Values estimated by a neural network for possibly hypothetical materials (not calculations):

## Mg3Ti2ZnCr8F52 [P21212]
ML-r2SCAN+U and HSE06 results
static dielectric constant: 5.75

## Dy₅B₂O₁₀Br [C2/m]
ML-r2SCAN meta-GGA results
static dielectric constant: 14.5

## Ni₂SiO₄ [P-3m1]
ML-r2SCAN meta-GGA results
static dielectric constant: 7.7

## AgNdBaTe₂Se [Pbam]
ML-r2SCAN and r2SCAN+rVV10 results
static dielectric constant: 15.4

## C₁₄H₈PdF₄N₄O₄ [P-1]
ML-r2SCAN+rVV10 and HSE06 results
static dielectric constant: 3.90

## YScTeO6 [P-31c]
ML-r2SCAN meta-GGA results
static dielectric constant: 13.8

## Ba3CdF8 [I4/mmm]
ML-r2SCAN meta-GGA results
static dielectric constant: 9.0

## Zn₄CdTe₅ [I-4]
ML-r2SCAN meta-GGA results
static dielectric constant: 10.5

## Ga₃Sr₄ClO₈ [C2/m]
ML-r2SCAN meta-GGA results
static dielectric constant: 13.3

## ZnCaSrSb₂ [Cmc2₁]
ML-r2SCAN and r2SCAN+rVV10 results
static dielectric constant: 17.8

## GeFeV₄O₁₂ [C2]
ML-r2SCAN+U and HSE06 results
static dielectric constant: 9.5

## Pb2O(HfO3) [P212121]
ML-r2SCAN meta-GGA results
static dielectric constant: 24.0

## Zn₄RbAs₃ [P4/mmm]
ML-r2SCAN and r2SCAN+rVV10 results
static dielectric constant: 22.1

## NpPS₄ [I4₁/acd]
ML-r2SCAN and r2SCAN+rVV10 results
static dielectric constant: 10.9

## Pb₃GeTe₄ [P4/mmm]
ML-r2SCAN and r2SCAN+rVV10 results
static dielectric constant: 204

## W₂Hg₃Cu₂S₂Cl₆ [P-1]
ML-HSEsol results
static dielectric constant: 8.2

## Nb₃ZrO₆ [R-3]
ML-r2SCANh results
static dielectric constant: 13.3

## Gd₂Ge₂O₇ [Pnma]
ML-r2SCAN, with HSE06's ε∞ results
static dielectric constant: 12.1

## Ru₂SrO₆ [P6₃/mcm]
ML-r2SCAN meta-GGA results
static dielectric constant: 17.8

## Mg₂BaSi₃O₉ [P-1]
ML-r2SCAN meta-GGA results
static dielectric constant: 8.3

## AgCuGa₂Ba₄O₈ [Pm]
ML-r2SCANh results
static dielectric constant: 14.2

## NiCaK₂F₆ [Fm-3m]
ML-r2SCAN+U and HSE06 results
static dielectric constant: 8.1

## GeLu₄S₈ [F-43m]
ML-r2SCAN meta-GGA results
static dielectric constant: 12.3

## AlErGeO₅ [Pbam]
ML-r2SCAN meta-GGA results
static dielectric constant: 11.7